# Learned estimates of DFT results for possibly hypothetical materials

Calculations on terbium substituting for strontium (Tb_Sr) in SrMnZrN₃ (space group P2₁/m) (in the growth that favours it most) with ML-r2SCAN with HSE06 band edges (remark: further charges may be stable) yield a midgap formation energy of 0.36 eV.